Neural-network predictions for real and hypothetical materials (not calculations).

Compound, Space group, System, Method, Remark, Result
K2NiC2, "P-3m1, #164", -, ML-r²SCAN, -, static relative permittivity 10.8
Al(001)/rutile-type SnO2(110) stack, -, -, ML-r²SCAN+rVV10 with HSE06 band edges, -, φBn -0.54 eV
Al(111) contact to 1L-MoSSe (Se side down), -, -, ML-r²SCAN+rVV10, -, ideal work of separation (unrelaxed) 0.41 J/m^2
LaScC2, "Pnma, #62", -, ML-r²SCAN+rVV10, -, estimated E_gap 0.00 eV
"β-Al0.75In0.5Ga0.75O3/β-Al0.5Ga1.5O3 heterojunction, pseudomorphic on β-Al0.75Ga1.25O3(001)", -, -, an ML model of a dielectric-dependent hybrid + spin-orbit coupling, this method failed a lab check, CBM of β-Al0.5Ga1.5O3 relative to β-Al0.75In0.5Ga0.75O3 0.44 eV
Ba2AgGa3, Fmmm, (111) surface, ML-r²SCAN, -, surface energy σ 0.59 J/m^2
AgRuO3, "R-3c, #167", -, ML-PBEsol+U, -, clamped-ion dielectric permittivity ε(∞) 21.1
KIr2Si2, I4/mmm, (103) surface, ML-r²SCAN, -, work function φ 3.63 eV
"Al0.8125Ga0.1875As/In0.5Al0.5P heterojunction, pseudomorphic on GaAs(110)", -, -, ML-HSE06 + spin-orbit coupling, this method failed a lab check, CBM of In0.5Al0.5P relative to Al0.8125Ga0.1875As -0.09 eV
Cu4Co3RhO8, "R-3m, #166", -, ML-r²SCAN+U, without LO-TO splitting, highest phonon wavenumber at q = 0 (without LO–TO splitting) 709 cm^-1
Bi2S6O21, "P-1, #2", substitutional tin impurity at the bismuth site, ML-r²SCAN+rVV10 with HSE06 band edges, further charges may be stable, (0/-) defect level above the top of the valence band 2.62 eV
Cu with N in solid solution (400 K), -, -, ML-r²SCAN, -, Gibbs free energy of grain boundary segregation -0.68 eV
CuCo3S4, "Pmn21, #31", -, ML-r²SCAN+rVV10, -, estimated E_gap 0.11 eV
Hf2CoP, "P21/m, #11", (012) face, ML-r²SCAN, -, work function φ 3.97 eV
amorphous Ge73Ta14Se13, -, -, ML-r²SCAN+rVV10, a learned potential made the glass, E 77 GPa
YbOCl, C2/m, "neutral Yb vacancy, Yb-rich", ML-r²SCAN, -, formation enthalpy 10.99 eV